Approximate values from a learned model for possibly hypothetical materials:

CaZnSn4 in I4/mcm was studied in ML-r2SCAN meta-GGA, where its interband ε2 (0.5 eV) equals 97.
La2Zn6Ge3 in P-62m, No. 189 was studied in ML-r2SCAN meta-GGA, where its interband ε2 (0.5 eV) equals 11.